ML estimates for materials that may not exist (not first-principles results)

With ML-r2SCAN+rVV10, we obtain for I-42d CdSnP2(101) on Pbcm TlF(001) (remark: this method failed a lab check) a work per unit area to separate the interface into two free surfaces of 0.5 J m-2.